Rough figures, taken from calculations and perturbed at random

Calculations on the +3 state of P atom at an interstitial site in rutile SnO2 with approximate HSE06 (remark: At the lowest form or the saddle a carrier is only weakly bound, and spreads over much of the supercell) yield a migration barrier (along [0 0 1]) of 1.96 eV. Calculations on an empty N lattice site paired with O occupying one N site at nearest-neighbour distance in sinoite (Si2N2O) with approximate HSE06 (remark: v_N can rearrange into a lower defect) yield an association energy for O_N(0) + v_N(-1) → O_N–v_N(-1) of 1.54 eV. With approximate HSE06, we obtain for substitutional B on the Al site as a nearest neighbour of C on the N sublattice in wurtzite AlN (remark: B_Al–C_N(+3) has rearranged away from the named sites) a reaction energy gain for B_Al(+1) + C_N(+1) + h⁺ → B_Al–C_N(+3) of 2.3 eV. With approximate HSE06, we obtain for Ti on the Hf site next to a vacancy on the O site in HfSiO4 (space group I41/amd) a binding energy of the 0 complex of 0.1 eV. Calculations on the nearest-neighbour configuration of the N_O substitutional defect and the La_Hf substitutional defect in o-HfO2 (space group Pca21) with approximate HSE06 yield a fixed-charge binding energy for La_Hf(-1) + N_O(+1) → La_Hf–N_O(0) of 0.81 eV. With approximate HSE06, we obtain for Cl substituting for C paired with one O atom in an interstitial position at nearest-neighbour distance in 4H-SiC a thermodynamic charge transition level (+3/+1) from the valence band of 0.99 eV. Calculations on a Sn atom occupying a Ga site beside a F_N substitution in wurtzite GaN with approximate HSE06 yield a transition level above valence band (+3/+1) of 1.23 eV. Calculations on an Ag_Zn substitution next to a nitrogen atom occupying an oxygen site in wurtzite ZnO (space group P63mc) with approximate HSE06 yield a binding energy for Ag_Zn(0) + N_O(0) → Ag_Zn–N_O(0) of 1.01 eV.